Surrogate-model predictions

Compound  Symmetry  System  Method  Remark  Result
α-Al2O3  -  single Zn atom replacing Al in the first coordination shell of Fe occupying one Al site  ML-HSE06  shallow levels aren't counted  position of the 0/-1 level above the VBM 1.67 eV
rhombohedral LaAlO3  -  Sb_Al-Be_i pair  estimated HSE06  shallow levels aren't counted  transition level above valence band (+4/+2) 3.35 eV
β-Si3N4  -  complex of a carbon atom occupying a nitrogen site and carbon replacing a silicon atom  estimated HSE06  -  pair binding energy for a Fermi level at mid-gap 1.34 eV
polar orthorhombic HfO2  -  Sn on Hf's site next to Ti on Hf's site  surrogate HSE06  -  neutral complex dissociation energy 0.11 eV
4H-SiC  P63mc  nearest-neighbour configuration of Be at a site normally held by Si and Co at an interstitial site  ML-estimated HSE06  -  pair binding energy at total charge -1 2.14 eV
β-Ga2O3  -  nearest-neighbor pair of a Cu interstitial and F replacing an O atom  ML-HSE06  -  binding energy (positive if they attract) (between neutral defects) 0.96 eV
InGaZnO4  P2/m  nearest-neighbor pair of Li replacing a Zn atom and an Al atom occupying an In site, an ordered alloy  ML-HSE06  shallow levels aren't counted  +1/0 level, VBM-referenced 0.24 eV
SnO2  P42/mnm  Ti_i in the +1 charge state, rutile  ML-estimated r2SCAN  -  hopping barrier for long-range diffusion 0.87 eV
Si  -  Al interstitial, q = +3, diamond-cubic  surrogate HSE06  -  migration energy 1.07 eV
wurtzite GaN  -  interstitial Cr atom as a nearest neighbour of a single Ga vacancy  surrogate HSE06  -  binding energy evaluated at the conduction band's bottom 3.51 eV
bixbyite In2O3  -  C_In-V_In pair [-2]  ML-predicted HSE06  -  energy barrier for diffusion (excluding formation) 2.55 eV
alpha-quartz GeO2  P3121  complex of the Mg_Ge substitutional defect and the Al-on-Ge substitution at nearest-neighbour separation  surrogate HSE06  -  binding energy evaluated at the conduction band's bottom -1.64 eV
monoclinic ZrO2  -  complex of Li occupying one Zr site and Ca on the Zr sublattice at nearest-neighbour separation  ML-HSE06  shallow levels aren't counted  -1/-3 ionization level above the VBM 1.63 eV
c-BN  -  nearest-neighbor pair of substitutional sodium on the boron sublattice and beryllium on the boron site  surrogate HSE06  shallow levels aren't counted  thermodynamic charge transition level (0/-1) from the valence band 0.99 eV
zinc-blende GaP  F-43m  1NN complex of Nb at a site normally held by Ga with substitutional F on the P site  estimated HSE06  shallow levels aren't counted  -1/-2 thermodynamic level below the CBM 0.28 eV
ZB GaAs  -  Sn_Ga substitutional defect next to interstitial Cl  ML-predicted HSE06  shallow levels aren't counted  (+2/0) level measured from the valence band maximum 0.34 eV
HfZrO4  Pc  La_Hf substitutional defect next to an interstitial Be atom, an ordered alloy  estimated HSE06  shallow levels aren't counted  transition level above valence band (-1/-3) 5.35 eV
zinc-blende ZnS  -  F occupying one S site in the first coordination shell of a single Na interstitial  ML-HSE06  -  charge-conserving binding energy for F_S(+1) + Na_i(+1) → F_S–Na_i(+2) -0.26 eV
sinoite (Si2N2O)  -  H_i-Mn_i complex  surrogate HSE06  shallow levels aren't counted  +3/+2 level, VBM-referenced 0.98 eV
w-AlN  -  nearest-neighbour configuration of substitutional Si on the N site and the Si_Al substitutional defect  estimated HSE06  -  defect-pair binding energy for Si_Al(+1) + Si_N(0) → Si_Al–Si_N(+1) 0.73 eV
zinc-blende InP  F-43m  Nb_In-Si_In complex  ML-estimated HSE06  -  binding energy for all-neutral constituents 0.06 eV
ceria (CeO2)  Fm-3m  C interstitial beside a Be atom at an interstitial site  ML-estimated HSE06  -  energy lowering upon pairing, Be_i(+2) + C_i(+4) → Be_i–C_i(+6) -0.7 eV
germanium  -  Ca replacing a Ge atom paired with Sb in place of one Ge atom  ML-predicted HSE06  -  neutral binding energy 1.09 eV
Y3Al5O12  -  interstitial B atom carrying total charge -1, garnet  surrogate r2SCAN  -  diffusion barrier 1.2 eV
bulk 2H-WS2  -  first-neighbour pair formed by Co at an interstitial site and a single Ti atom replacing W  ML-estimated HSE06  -  binding energy evaluated at the valence band's top 0.63 eV
fluorite CaF2  -  substitutional Re on the Ca site and interstitial F side by side  surrogate HSE06  -  charge-conserving binding energy for Re_Ca(+3) + F_i(-1) → Re_Ca–F_i(+2) 1.99 eV
zinc-blende AlAs  -  interstitial Ta [0]  ML-predicted HSE06  -  kinetic barrier to long-range diffusion 1.93 eV
zinc-blende BAs  -  Ti atom occupying a B site next to a V_As vacancy  ML-HSE06  shallow levels aren't counted  E(0/-1) − E_VBM 1.26 eV
2H-MoS2  P63/mmc  nearest-neighbour pair of La occupying one Mo site and a single Se atom replacing S  ML-predicted HSE06  -  binding energy, neutral complex from neutral partners 0.03 eV
zinc-blende ZnSe  -  Cl on Se's site next to Sn on Zn's site  ML-estimated HSE06  -  complex binding energy with E_F at the valence band's top -0.93 eV
cubic diamond (C)  -  first-neighbour pair formed by Sn at a site normally held by C and Ga on the C sublattice  ML-predicted HSE06  shallow levels aren't counted  0/-1 level, VBM-referenced 3.44 eV
α-quartz SiO2  -  nearest-neighbor pair of a Li interstitial and Nb replacing a Si atom  ML-HSE06  -  complex binding energy for total charge -2 0.49 eV